# Values estimated by a neural network for real and hypothetical materials

Calculations on an amorphous Ta2O5/Ge gate stack with ML-r2SCAN with hybrid band edges (remark: a learned potential made the glass; this method failed a lab check) yield an electron barrier of 1.6 eV.
Calculations on an amorphous La0.8Nb0.2O1.7/AlGaAs2 gate stack with ML-r2SCAN with hybrid band edges (remark: a learned potential made the glass; this method failed a lab check) yield an electron barrier of 1.2 eV.
With ML-r2SCAN with hybrid band edges, we obtain for an amorphous Nb0.8Sr0.2O1.6N0.4/4H-SiC gate stack (remark: a learned potential made the glass; this method failed a lab check) an electron barrier of -0.6 eV.
With ML-r2SCAN with hybrid band edges, we obtain for an amorphous Ge2Lu2O7/Si gate stack (remark: a learned potential made the glass; this method failed a lab check) an electron barrier of 1.0 eV.
With ML-r2SCAN with hybrid band edges, we obtain for amorphous Zr0.6Al0.4O1.1N0.47 on Si3Ge (remark: a learned potential made the glass; this method failed a lab check) an electron barrier of 1.0 eV.
Calculations on an amorphous SnxHf1−xO2 (x = 0.6)/GaP gate stack with ML-r2SCAN with hybrid band edges (remark: a learned potential made the glass; this method failed a lab check) yield an electron barrier of -0.6 eV.
With ML-r2SCAN with hybrid band edges, we obtain for amorphous Mg2In2O5 on InGaAs2 (remark: a learned potential made the glass; this method failed a lab check) an electron barrier of 0.3 eV.
Calculations on an amorphous Ga0.6Sc0.4O1.5/MoTe2 monolayer gate stack with ML-r2SCAN with hybrid band edges (remark: a learned potential made the glass; this method failed a lab check) yield an electron barrier of 0.8 eV.
Calculations on an amorphous Zn0.8Ti0.2O1.2/Ge gate stack with ML-r2SCAN with hybrid band edges (remark: a learned potential made the glass; this method failed a lab check) yield an electron barrier of 0.8 eV.
Calculations on an amorphous MgHfO3/GaN gate stack with ML-r2SCAN with hybrid band edges (remark: a learned potential made the glass; this method failed a lab check) yield an electron barrier of 1.7 eV.
With ML-r2SCAN with hybrid band edges, we obtain for an amorphous Si0.8B0.2O1.9/Ge gate stack (remark: a learned potential made the glass; this method failed a lab check) an electron barrier of 4.6 eV.
With ML-r2SCAN with hybrid band edges, we obtain for an amorphous La0.7Sc0.3O1.5/InP gate stack (remark: a learned potential made the glass; this method failed a lab check) an electron barrier of 2.6 eV.